1. LaLuO3/PbSnO3 on Ba0.5Ca0.5Hf0.5Ti0.5O3(001): an ML model of a dielectric-dependent hybrid + spin-orbit coupling (remark: this method failed a lab check) valence band offset of the first layer with respect to the second layer -0.04 eV
2. Fm-3m ScN(100) on Pna21 MgSiN2(100), fit 2: ML-r2SCAN+rVV10 with HSE06 band edges valence band offset of the film with respect to the substrate 1.31 eV